Properties predicted by machine learning for known or invented materials.

[ML-r2SCAN+rVV10] Al0.38P0.33Si0.29O1.98 glass (remark: a learned potential made the glass): volumetric mass density = 2.4 g/cc
[ML-r2SCAN meta-GGA] largely disordered AlFe/amorphous ZrO2, interfacial oxygen 7 nm⁻² (remark: a learned potential made the glass): work of adhesion W_ad for rigid separation = 3.5 J/m^2
[ML-r2SCAN+U] Ge3Mn2O8 (0001) surface [#166], from the bulk band edges: E_vac − E_VBM = 4.5 eV
[ML-r2SCAN+rVV10] Hf0.69Ga0.24Zn0.07O1.81 glass (remark: a learned potential made the glass): Young's modulus = 138 GPa
[ML-r2SCAN meta-GGA] BaSrRh2N2 (112) surface [#115]: surface energy γ = 1.0 J/m^2
[ML-HSE06 hybrid DFT] LiCu5I6 [C2]: estimated VBM–CBM gap = 3.1 eV
[ML-r2SCAN+rVV10 with HSE06 band edges] tetragonal Pb2ZrTiO6(110) [perovskite (100)] with a hexagonal Na3Sb(10-10) overlayer: valence band offset ΔE_v (positive if lower in Pb2ZrTiO6) = 2.6 eV
[ML-r2SCAN meta-GGA] YCrSb2 [#129], Cr/Sb site exchange, charge: 0: close anti-site pair energy = 2.8 eV